Within ML-r²SCAN, without spin-orbit coupling, over all directions, CsTaN2 (No. 227) is found to have an electron effective mass m* of 0.44 m_0.

Within ML-DFT (r2SCAN), MgZn6HgSe4S4 (No. 15) is found to have an electron effective mass m* of 0.179 m_0.

CuCrGaF6 (No. 163) was studied in ML-r²SCAN+U, where its electron effective mass m* equals 1.40 m_0.

Dy6Lu2Se5S7 (Immm) was studied in ML-r²SCAN, without spin-orbit coupling, over all directions, where its electron effective mass m* equals 0.52 m_0.